Machine-learning estimates, not calculations

P63/mmc PdTe(0001) on P21/m HfS3(001) was studied in ML-estimated r2SCAN+rVV10 (remark: this method failed a lab check: work of separation), where its interface separation energy equals 0.6 J/m^2. Sr3P2O8(0001) on a La4Ti3O12(0001) substrate was studied in ML-estimated r2SCAN+rVV10, where its interface separation energy equals 1.66 J/m^2. Cr5B3(001) on a BaCO3(101) substrate was studied in ML-estimated r2SCAN+rVV10 (remark: this method failed a lab check: work of separation), where its interface separation energy equals 1.13 J/m^2. Within ML-estimated r2SCAN+rVV10, Zr3Si(110) on a GaP(110) substrate (remark: this method failed a lab check: work of separation) is found to have an interface separation energy of 2.86 J/m^2. Within ML-estimated r2SCAN+rVV10, Cu3TaTe4(110) on a BaSnO3(110) substrate is found to have an interface separation energy of 0.86 J/m^2. Within ML-estimated r2SCAN+rVV10, Rh(100) on a TaIr3(111) substrate is found to have an interface separation energy of 5.33 J/m^2. R-3m As(0001) on P6/mmm SrAg5(0001) was studied in ML-estimated r2SCAN+rVV10, where its interface separation energy equals 1 J/m^2. Within ML-estimated r2SCAN+rVV10, Im-3m Cs(100) on C2/m Sc2Si2O7(010) (remark: this method failed a lab check: work of separation) is found to have an interface separation energy of 0.49 J/m^2. Pnma LaGaO3(001) on Fd-3m La2Zr2O7(110) was studied in ML-estimated r2SCAN+rVV10, where its interface separation energy equals 0.97 J/m^2. Within ML-estimated r2SCAN+rVV10, Ta3N5(001) on an InF3(01-12) substrate is found to have an interface separation energy of 1.14 J/m^2. Within ML-estimated r2SCAN+rVV10, K(111) on an YIr2(100) substrate is found to have an interface separation energy of 1.41 J/m^2. Within ML-estimated r2SCAN+rVV10, the Ir(001)–fluorite-structured SrF2(110) interface (remark: this method failed a lab check: a work of adhesion's change between two substrates) is found to have a work of interfacial separation per unit area of 0.58 J/m^2. Within ML-estimated r2SCAN+rVV10, WC(11-20) on a CuGaSe2(103) substrate (remark: this method failed a lab check: work of separation) is found to have an interface separation energy of 2.44 J/m^2. Within ML-estimated r2SCAN+rVV10, I4/mcm Ta2Si(112) on Cmc21 Si2N2O(010) (remark: this method failed a lab check: work of separation) is found to have an interface separation energy of 3 J/m^2. Na(100) on a Ba2Bi2O5(011) substrate was studied in ML-estimated r2SCAN+rVV10 (remark: this method failed a lab check: work of separation), where its interface separation energy equals 0.86 J/m^2. Within ML-estimated r2SCAN+rVV10, MgPd(100) on a TmAu(110) substrate is found to have an interface separation energy of 2.83 J/m^2. Within ML-estimated r2SCAN+rVV10, TiRu(111) on a LaSe(100) substrate is found to have an interface separation energy of 2.35 J/m^2. NbAu2(10-10) on a NaI(100) substrate was studied in ML-estimated r2SCAN+rVV10 (remark: this method failed a lab check: work of separation), where its interface separation energy equals 1.08 J/m^2. Within ML-estimated r2SCAN+rVV10, P63mc CdS(0001)B on I222 Ag2BaSnSe4(010) is found to have an interface separation energy of 0.45 J/m^2. Within ML-estimated r2SCAN+rVV10, Cu(100) on a Ca2ZnN2(001) substrate (remark: this method failed a lab check: work of separation) is found to have an interface separation energy of 1.41 J/m^2. Within ML-estimated r2SCAN+rVV10, TiRe(111) on a CoGe2(201) substrate is found to have an interface separation energy of 3.97 J/m^2. Ba3GeO(010) on a tetragonal ZrO2(100) substrate was studied in ML-estimated r2SCAN+rVV10, where its interface separation energy equals 1.4 J/m^2. Within ML-estimated r2SCAN+rVV10, Be(0001) on a BaZrN2(001) substrate (remark: this method failed a lab check: work of separation) is found to have an interface separation energy of 1.07 J/m^2. Cu15Si4(110) on a BAs(110) substrate was studied in ML-estimated r2SCAN+rVV10 (remark: this method failed a lab check: work of separation), where its interface separation energy equals 2.06 J/m^2. Within ML-estimated r2SCAN+rVV10, the Ce(001)–Ga2O3(11−20) (corundum type) interface (remark: this method failed a lab check: a work of adhesion's change between two substrates) is found to have a work of interfacial separation per unit area of 3.04 J/m^2. Within ML-estimated r2SCAN+rVV10, Pb2ZrTiO6(110) [perovskite (100)] on an InP(100) substrate is found to have an interface separation energy of 1.27 J/m^2. Within ML-estimated r2SCAN+rVV10, Fm-3m TaC(100) on Pm-3m LaSn3(110) is found to have an interface separation energy of 1.27 J/m^2. Within ML-estimated r2SCAN+rVV10, the RuAl(110)–anti-anatase-structured Mo2N(101) interface (remark: this method has passed no lab check, and failed one on pairs that react) is found to have a work of interfacial separation per unit area of 3.98 J/m^2. Within ML-estimated r2SCAN+rVV10, the Sr(001)–O-terminated delafossite-structured PtCoO2(01−11) interface (remark: this method has passed no lab check, and failed one on pairs that react) is found to have a work of interfacial separation per unit area of 2.84 J/m^2. Within ML-estimated r2SCAN+rVV10, Pnma IrSi(101) on Fd-3m LiZn(110) is found to have an interface separation energy of 2.62 J/m^2. Within ML-estimated r2SCAN+rVV10, Ca3PN(110) on a trigonal SiO2(10-11) substrate is found to have an interface separation energy of 2.44 J/m^2. Within ML-estimated r2SCAN+rVV10, the Sc(0001)–Y-terminated aluminium diboride-structured YB2(0001) interface (remark: this method has passed no lab check, and failed one on pairs that react) is found to have a work of interfacial separation per unit area of 2.28 J/m^2.